A fitted model's guesses for real and hypothetical materials (not first-principles results).

compound  method  remark  result
junction between Ge and InxAl1−xP (x = 0.75) (substrate: InP(001))  ML-HSE06 with spin–orbit coupling  this method failed a lab check  conduction band offset Ec(In0.75Al0.25P) − Ec(Ge) 0.50 eV
GaAs/AlAs0.6875Sb0.3125 on InP(001)  ML-HSE06 with spin–orbit coupling  this method failed a lab check  conduction band offset Ec(AlAs0.6875Sb0.3125) − Ec(GaAs) 0.51 eV
junction between MgTe and InxAl1−xP (x = 0.3125) (substrate: Ge(001))  ML-HSE06 with spin–orbit coupling  this method failed a lab check  conduction band offset Ec(In0.3125Al0.6875P) − Ec(MgTe) -0.36 eV
junction between InAs1−xPx (x = 0.25) and In0.1875Al0.0625Ga0.75Sb (substrate: InAs0.375P0.625(001))  ML-HSE06 with spin–orbit coupling  this method failed a lab check  conduction band offset Ec(In0.1875Al0.0625Ga0.75Sb) − Ec(InAs0.75P0.25) 0.85 eV